ML estimates for possibly hypothetical materials

AgGeS glass (atomic ratio Ag:Ge:S = 6:16:78) | ML-r2SCAN (remark: a learned potential made the glass) | static dielectric constant 7.41
amorphous Si49B26Pd25 oxide | ML-r2SCAN (remark: a learned potential made the glass) | static dielectric constant 5.47
GeAsSe glass (atomic ratio Ge:As:Se = 34:11:55) | ML-r2SCAN (remark: a learned potential made the glass) | static dielectric constant 12.2
Si–Mg–P–O glass (24 at.% Si, 7.8 at.% Mg, 3.5 at.% P and 64.7 at.% O) | ML-r2SCAN (remark: a learned potential made the glass) | static dielectric constant 4.89
Hf–Zr–Si–O glass (24.7 at.% Hf, 5.3 at.% Zr, 3.3 at.% Si and 66.7 at.% O) | ML-r2SCAN (remark: a learned potential made the glass) | static dielectric constant 18.0
GeAsSe glass (atomic ratio Ge:As:Se = 16:28:56) | ML-r2SCAN (remark: a learned potential made the glass) | static dielectric constant 10.0
amorphous Ta60La16Bi14Zr10 oxide | ML-r2SCAN (remark: a learned potential made the glass) | static dielectric constant 21.7
InAsTeS glass (atomic ratio In:As:Te:S = 29:18:46:7) | ML-r2SCAN (remark: a learned potential made the glass) | static dielectric constant 21.7
amorphous Al54Ge30Na13Ti3 oxide | ML-r2SCAN (remark: a learned potential made the glass) | static dielectric constant 8.3
Al–Ta–Sc–O glass (25 at.% Al, 9.4 at.% Ta, 1.8 at.% Sc and 63.8 at.% O) | ML-r2SCAN (remark: a learned potential made the glass) | static dielectric constant 11.6
Te–Nb–Sc–O glass (17.1 at.% Te, 12.3 at.% Nb, 2.2 at.% Sc and 68.4 at.% O) | ML-r2SCAN (remark: a learned potential made the glass) | static dielectric constant 23.7
Ta–Hf–Ga–O glass (22.6 at.% Ta, 4.5 at.% Hf, 3 at.% Ga and 69.9 at.% O) | ML-r2SCAN (remark: a learned potential made the glass) | static dielectric constant 17.2